CaTiO3 [Pnma, orthorhombic], C_i; an ML model of the study of a defect (r²SCAN, against HSE06's band edges) (remark: further charges may be stable); energy of formation of the defect with the Fermi energy at the gap centre, in the growth limit that favours it 0.3 eV
Sc3AlSe6 [Cmc21]; ML-HSE06; optical permittivity ε_opt 7.6
CsPbMnCl6 [Immm, orthorhombic]; ML-r²SCAN+U+rVV10; electron effective mass m* 1.7 m_e
SrSn2 [P-3m1, trigonal]; ML-r2SCAN; plasma frequency ωp 1.3 eV
CoAl (110) on top of X2 oxyorthosilicate-structured Y2SiO5 (−111); ML-r²SCAN+rVV10 (remark: this method failed a lab check); work of separation 1.2 J/m2
Hf2NbAs3S [I41md], S migration by the interstitial mechanism, path: the easiest; ML-r²SCAN on a learned potential's paths; migration energy barrier 0.8 eV
Ca2MgN2 [I4/mmm], Ca on Mg's site; ML-r²SCAN with HSE06 band edges (remark: further charges may be stable); transition level ε(0/+1) measured from the VBM 0.2 eV
Ru3IrSb9Te3 [R3, rhombohedral]; ML-r2SCAN; ε(0) 31
Al2HfGe [Pnma]; ML-r2SCAN; intraband plasma energy at the r2SCAN level 3.3 eV
Bi2ScO6 [P-62m, hexagonal]; ML-HSE06; estimated energy gap 0.0 eV
amorphous Se-Si-S (23 at.% Si and 22 at.% S, balance Se); an ML model of a learned potential; ρ_mass 2.9 g/cm^3
LaSb2 [Cmce], La and Sb on each other's sites, charge: 0; ML-r²SCAN+rVV10; antisite pair formation energy (nearby sites) 2.4 eV